Crystal  Space group  Method  Result
BaPd₂Sb₂  I4/mmm  ML-hybrid DFT (HSE06)  predicted band gap 0.00 eV
glassy S-As-Se-Ge (29 at.% As, 25 at.% Se and 12 at.% Ge, balance S)  -  an ML model of a learned potential  mass density ρm 3.43 g/cc